Within ML-DFT-HSE06, amorphous SiAlScON (24.7 at.% Si, 10.4 at.% Al, 4.8 at.% Sc, 36.1 at.% O and 24.1 at.% N) (remark: a learned potential made the glass) is found to have an estimated gap with tail states of 4.15 eV. Within ML-DFT-HSE06, amorphous silicon scandium oxide (Sc/(Si+Sc) = 0.33) (remark: a learned potential made the glass) is found to have an estimated gap with tail states of 5.62 eV. amorphous Si–As–Se (9 at.% Si, 37 at.% As and 54 at.% Se) was studied in ML-r2SCAN+D3 (remark: a learned potential made the glass), where its estimated bandgap without tail states equals 1.81 eV. amorphous SiMgON (22.2 at.% Si, 19.7 at.% Mg, 46.5 at.% O and 11.6 at.% N) was studied in ML-DFT-HSE06 (remark: a learned potential made the glass), where its estimated gap with tail states equals 4.37 eV. amorphous Ga–As–Se–S (10 at.% Ga, 42 at.% As, 21 at.% Se and 27 at.% S) was studied in ML-r2SCAN+D3 (remark: a learned potential made the glass), where its estimated bandgap without tail states equals 1.63 eV. amorphous aluminum titanium silicon scandium oxide (Ti/(Al+Ti+Si+Sc) = 0.38, Si/(Al+Ti+Si+Sc) = 0.13, Sc/(Al+Ti+Si+Sc) = 0.06) was studied in ML-DFT-HSE06 (remark: a learned potential made the glass), where its estimated gap with tail states equals 4.33 eV. amorphous As39Ge11Ga41S9 was studied in ML-r2SCAN+D3 (remark: a learned potential made the glass), where its estimated bandgap without tail states equals 1.60 eV. Within ML-DFT-HSE06, amorphous AsTeSe (atomic ratio As:Te:Se = 60:10:30) (remark: a learned potential made the glass) is found to have an estimated bandgap without tail states of 1.79 eV. amorphous Al62Si38 oxynitride with 26% N was studied in ML-DFT-r2SCAN (remark: a learned potential made the glass), where its estimated gap with tail states equals 3.46 eV. amorphous aluminum titanium scandium silicon oxide (Ti/(Al+Ti+Sc+Si) = 0.32, Sc/(Al+Ti+Sc+Si) = 0.21, Si/(Al+Ti+Sc+Si) = 0.09) was studied in ML-DFT-HSE06 (remark: a learned potential made the glass), where its estimated gap with tail states equals 4.44 eV. amorphous Si–As–Sb–Se (15 at.% Si, 24 at.% As, 19 at.% Sb and 42 at.% Se) was studied in ML-r2SCAN+D3 (remark: a learned potential made the glass), where its estimated bandgap without tail states equals 1.57 eV. Within ML-DFT-HSE06, amorphous Ge–Sb–Se (11 at.% Ge, 8 at.% Sb and 81 at.% Se) (remark: a learned potential made the glass) is found to have an estimated bandgap without tail states of 2.07 eV.